Rough figures, taken from calculations and perturbed at random

B on C's site next to B on Si's site in 4H-SiC was studied in approximate HSE06, where its neutral-state association energy equals 1.35 eV. The Mg-on-Al substitution immediately neighbouring the Hf-on-Al substitution in α-Al2O3 (R-3c) was studied in approximate HSE06 (remark: some electrons of Hf_Al(-2) may be the host's own), where its binding energy (Fermi level at the conduction band's bottom) equals -0.36 eV. Within approximate HSE06, a vacant oxygen site beside an oxygen vacancy in β-Ga2O3 (C2/m) is found to have a pair binding energy (v_O(0) + v_O(+2) → v_O–v_O(+2)) of 0.21 eV. Within approximate HSE06, the first-neighbour pair formed by the Sn-on-Hf substitution and Mg substituting for Hf in monoclinic HfO2 is found to have a binding energy with pair and constituents neutral of -0.03 eV. Within approximate HSE06, Te substituting for As beside C substituting for As in zinc-blende GaAs is found to have a binding energy (positive if they attract) (between neutral defects) of 1.62 eV. A complex of substitutional tellurium on the arsenic sublattice and a H_i interstitial in zinc-blende AlAs was studied in approximate HSE06 (remark: Te_As–H_i(+2) is lower with its parts further apart), where its binding energy for E_F pinned at the valence band's top equals -0.55 eV. Within approximate HSE06, C on Si's site next to Ge on Si's site in β-Si3N4 is found to have a reaction energy gain for C_Si(+1) + Ge_Si(0) → C_Si–Ge_Si(+1) of 0.18 eV. Within approximate HSE06, a complex of Hf on the In site and a Zn atom occupying a Ga site in InGaZnO4 (P2/m) (an ordered alloy) is found to have a binding energy, neutral complex from neutral partners of 2.81 eV. Within approximate HSE06, Sc on Zr's site next to Ta on Zr's site in monoclinic ZrO2 (remark: the host may rearrange around Sc_Zr(+1)) is found to have a binding energy when E_F lies at the host's own trapped hole's level of 0.23 eV. Within approximate HSE06, the Mg_In-V_P pair in zinc-blende InP is found to have a binding energy (positive if they attract) (Mg_In(-1) + v_P(+3) → Mg_In–v_P(+2)) of 1.16 eV. F on the O sublattice immediately neighbouring the Sn-on-Si substitution in α-quartz SiO2 was studied in approximate HSE06, where its binding energy (positive if they attract) (Fermi level at the valence band's top) equals 0.57 eV. Within approximate HSE06, the W vacancy beside a vacant W site in tungstenite (WS2) (P63/mmc) is found to have a binding energy (positive if they attract) (v_W(0) + v_W(0) → v_W–v_W(0)) of 2.67 eV. Within approximate HSE06, Ag on Si's site next to interstitial H in silicon is found to have a binding energy when E_F lies at the valence band's top of 0.78 eV. W at a Hf site next to an O vacancy in Hf0.5Zr0.5O2 in hafnia's polar orthorhombic form, with Hf and Zr in alternate (001) planes was studied in approximate HSE06, where its energy released by the reaction W_Hf(0) + v_O(0) → W_Hf–v_O(0) equals 1.22 eV. C on the N site paired with Mg replacing a B atom in bulk hexagonal BN was studied in approximate HSE06 (remark: C_N–Mg_B(-1) has rearranged away from the named sites), where its binding energy of the pair in charge state -1 equals 0.53 eV. C on Ga's site next to a vacancy of N in wurtzite GaN (P63mc) was studied in approximate HSE06 (remark: C_Ga–v_N can rearrange into a lower defect), where its stabilization energy of the pair in C_Ga(+1) + v_N(0) → C_Ga–v_N(+1) equals 1.42 eV. Zn on Al's site next to a vacancy of N in wurtzite AlN (P63mc) was studied in approximate HSE06, where its neutral-state association energy equals 5.48 eV. The 1NN complex of the Ta_Sn substitutional defect with F at a site normally held by O in rutile SnO2 was studied in approximate HSE06, where its binding energy (positive if they attract) (F_O(+1) + Ta_Sn(+1) → F_O–Ta_Sn(+2)) equals -0.28 eV. Within approximate HSE06, the P_Ge-P_Ge complex in alpha-quartz GeO2 is found to have a complex binding energy for total charge +2 of -1.11 eV. Within approximate HSE06, N on P's site next to Te on P's site in zinc-blende GaP (F-43m) is found to have a binding energy of the complex formed via N_P(0) + Te_P(+1) → N_P–Te_P(+1) of 0.14 eV. Hf on In's site next to N on O's site in bixbyite In2O3 was studied in approximate HSE06, where its binding energy of the pair in charge state +1 equals 0.2 eV.